Surrogate-model predictions

Zr3O(0001) on top of AuSn(0001) was studied in surrogate r²SCAN+rVV10, where its work of separation per unit area equals 3.39 J/m2.

LuMg(100) on top of BaO2(001) was studied in surrogate r²SCAN+rVV10 (remark: this method failed a lab check: work of separation), where its work of separation per unit area equals 7.93 J/m2.

Within surrogate r²SCAN+rVV10, In2Si2O7(110) on top of PdF4(010) is found to have a work of separation per unit area of 1.34 J/m2.

Within surrogate r²SCAN+rVV10, MoSi2(001) with a Sc(0001) overlayer (remark: this method has passed no lab check, and failed one on pairs that react) is found to have an interface separation energy of 3.9 J/m2.

Tl(10-10) on top of ZrPtGe(001) was studied in surrogate r²SCAN+rVV10, where its work of separation per unit area equals 1.7 J/m2.

CuInS2(101) on top of InGaP2(100) [zincblende (110)] was studied in surrogate r²SCAN+rVV10, where its work of separation per unit area equals 0.84 J/m2.

ScSi(010) on top of LaCu2(10-11) was studied in surrogate r²SCAN+rVV10, where its work of separation per unit area equals 2.1 J/m2.

Within surrogate r²SCAN+rVV10, NbO(110) on top of Na(111) is found to have a work of separation per unit area of 0.83 J/m2.

Within surrogate r²SCAN+rVV10, BaNb4O6(001) on top of hexagonal NbN(10-10) is found to have a work of separation per unit area of 2.29 J/m2.

Within surrogate r²SCAN+rVV10, YbHg(110) on top of Nb3Pt(110) is found to have a work of separation per unit area of 3.04 J/m2.

Within surrogate r²SCAN+rVV10, Zr2InN(0001) on top of CsGeI3(11-20) (remark: this method failed a lab check: work of separation) is found to have a work of separation per unit area of 1.82 J/m2.

Within surrogate r²SCAN+rVV10, BeS(111)A on top of PbI2(0001) is found to have a work of separation per unit area of 0.25 J/m2.

HfC(100) on top of monoclinic HfO2(11-1) was studied in surrogate r²SCAN+rVV10 (remark: this method failed a lab check: work of separation), where its work of separation per unit area equals 1.48 J/m2.

Within surrogate r²SCAN+rVV10, HfIr3(111) on top of Pt(110) is found to have a work of separation per unit area of 4.61 J/m2.

P63/mmc Ti2AlC(0001) on P63/mmc Er(10-10) was studied in surrogate r²SCAN+rVV10, where its work of separation per unit area equals 3.01 J/m2.

Within surrogate r²SCAN+rVV10, ZnCO3(10-14) on top of GeSe(100) is found to have a work of separation per unit area of 0.37 J/m2.

Within surrogate r²SCAN+rVV10, Ti6Ge5(110) on top of YMg(111) is found to have a work of separation per unit area of 3.08 J/m2.

Fe4N(111) on top of Au(111) was studied in surrogate r²SCAN+rVV10, where its work of separation per unit area equals 3.34 J/m2.

cubic ZnS(100) on top of AgScSe2(10-14) was studied in surrogate r²SCAN+rVV10, where its work of separation per unit area equals 0.9 J/m2.

TeO2(101) with a W(110) overlayer was studied in surrogate r²SCAN+rVV10 (remark: this method failed a lab check: a work of adhesion's change between two substrates), where its interface separation energy equals 2.91 J/m2.

NbAs(101) on top of InTe(110) was studied in surrogate r²SCAN+rVV10, where its work of separation per unit area equals 1.87 J/m2.

NdSe(100) on top of YCuO2(11-22) was studied in surrogate r²SCAN+rVV10 (remark: this method failed a lab check: work of separation), where its work of separation per unit area equals 1.36 J/m2.

KMgH3(100) on top of SiS2(010) was studied in surrogate r²SCAN+rVV10, where its work of separation per unit area equals 0.16 J/m2.

Within surrogate r²SCAN+rVV10, Co2MnSi(110) on top of Nb5B6(010) is found to have a work of separation per unit area of 4.39 J/m2.